Surrogate-model predictions

With ML-predicted r2SCAN+rVV10, we obtain for a tetragonal Hf5Te4(110)/hexagonal TiSe(10-10) junction an ideal work of separation (W_sep) of 0.62 J/m^2.

With ML-predicted r2SCAN+rVV10, we obtain for a hexagonal Sc5Ge3(10-10)/cubic perovskite KMgH3(110) junction (remark: this method failed a lab check: work of separation) an ideal work of separation (W_sep) of 1.84 J/m^2.

Calculations on a tetragonal Pd4S(100)/hexagonal Ti3Se4(10-10) junction with ML-predicted r2SCAN+rVV10 yield an ideal work of separation (W_sep) of 2.33 J/m^2.

Calculations on a monoclinic Sr2Ru3O10(10-1)/L12 NbRh3(100) junction with ML-predicted r2SCAN+rVV10 yield an ideal work of separation (W_sep) of 4.55 J/m^2.

With ML-predicted r2SCAN+rVV10, we obtain for P63mc BeO(11-20) on Pnma Ca2Si(100) an ideal work of separation (W_sep) of 0.58 J/m^2.

Calculations on Pbcn V2C(010) on Pm-3m SmRh(110) with ML-predicted r2SCAN+rVV10 yield an ideal work of separation (W_sep) of 3.5 J/m^2.

With ML-predicted r2SCAN+rVV10, we obtain for R-3m Sb(01-15) on P-3m1 Ag2F(01-11) an ideal work of separation (W_sep) of 0.82 J/m^2.

With ML-predicted r2SCAN+rVV10, we obtain for a GdFeO3-type SrRuO3(100)/cubic KCl(110) junction (remark: this method failed a lab check: work of separation) an ideal work of separation (W_sep) of 0.55 J/m^2.

Calculations on Fm-3m Au(111) on Pc Ag2ZnSiO4(010) with ML-predicted r2SCAN+rVV10 (remark: this method failed a lab check: work of separation) yield an ideal work of separation (W_sep) of 1.29 J/m^2.

With ML-predicted r2SCAN+rVV10, we obtain for P-3m1 MgI2(0001) on F-43m BeTe(111)B an ideal work of separation (W_sep) of 0.17 J/m^2.

Calculations on P63/mmc Hf2S(0001) on P41212 SiO2(101) with ML-predicted r2SCAN+rVV10 (remark: this method failed a lab check: work of separation) yield an ideal work of separation (W_sep) of 3.04 J/m^2.

Calculations on an orthorhombic CaTi2O4(010)/cubic LaNi2(111) junction with ML-predicted r2SCAN+rVV10 yield an ideal work of separation (W_sep) of 2.02 J/m^2.

With ML-predicted r2SCAN+rVV10, we obtain for a CrSi2-type NbGe2(10-10)/orthorhombic Ag3AsS4(010) junction (remark: this method failed a lab check: work of separation) an ideal work of separation (W_sep) of 1.57 J/m^2.

Calculations on a B1 HoS(100)/orthorhombic Sb2S3(101) junction with ML-predicted r2SCAN+rVV10 (remark: this method failed a lab check: work of separation) yield an ideal work of separation (W_sep) of 1.19 J/m^2.

Calculations on a cubic PrH2(111)/3C-Ag(111) junction with ML-predicted r2SCAN+rVV10 yield an ideal work of separation (W_sep) of 1.45 J/m^2.

With ML-predicted r2SCAN+rVV10, we obtain for a Fe2P-type Pd2Si(10-10)/orthorhombic BaAg2(112) junction an ideal work of separation (W_sep) of 2.17 J/m^2.